Estimated by a model fitted to DFT

Calculations on orthorhombic NiSi(011) on D0a Cu3Al(001) with estimated r2SCAN+rVV10 yield a W_sep of 2.81 J/m^2. With estimated r2SCAN+rVV10, we obtain for M-GdNbO4(010) on rhombohedral RbErO2(10-14) a W_sep of 0.93 J/m^2. With estimated r2SCAN+rVV10, we obtain for P3221 SiO2(10-10) on Cmc21 Si2N2O(100) a W_sep of 5.62 J/m^2. Calculations on Pm-3m CoGa(110) on P-3m1 CaI2(0001) with estimated r2SCAN+rVV10 (remark: this method failed a lab check: work of separation) yield a W_sep of 0.25 J/m^2. With estimated r2SCAN+rVV10, we obtain for the Sc-terminated ScB2(0001) (aluminium diboride type)/Mo(110) interface (remark: this method has passed no lab check, and failed one on pairs that react) a W_sep of 3.73 J/m^2. With estimated r2SCAN+rVV10, we obtain for Cmcm YGe3(010) on Cmc21 Ca3Ti2O7(100) (remark: this method failed a lab check: work of separation) a W_sep of 2.18 J/m^2. With estimated r2SCAN+rVV10, we obtain for tetragonal YSi2(103) on monoclinic Y2SiO5(11-1) (remark: this method failed a lab check: work of separation) a W_sep of 1.04 J/m^2. With estimated r2SCAN+rVV10, we obtain for tetragonal InGaP2(100) [zincblende (110)] on orthorhombic Sr2Ta2O7(010) a W_sep of 0.85 J/m^2.